Crystal	Space group	System	Theory	Remark	Result
TiS3	P21/m	F on S's site	ML-DD-RSH-CAM	further charges may be stable	(+1/0) level relative to the valence band maximum 0.98 eV
ZrNb2O7	Pnna	-	ML-r2SCAN	-	K0 131 GPa
Rb2Hf4TeO11	P-1	-	ML-r2SCAN+rVV10	-	ΔHf -3.03 eV atom⁻¹
CdZn4Se5	I-4m2	vacancy-mediated Zn self-diffusion, ion charge: 2, path: the easiest	ML-HSE06 on a learned potential's paths	-	migration energy barrier 1.23 eV
Sr2YInS5	Cmc21	(110) face, from the bulk band edges	ML-HSE06	-	IP 6.30 eV
La3V/SiO2 interface	-	-	ML-r2SCAN	a learned potential made the glass; this method failed a lab check	eWF 3.11 eV
ZnGaAlTe2Se2	P-1	-	ML-r2SCAN+rVV10	-	K0 37.1 GPa
Ni(111) on Nb2O5(110) (B-type pentoxide structure)	-	-	ML-r2SCAN+rVV10 with HSE06 band edges	-	Schottky barrier Φn 1.09 eV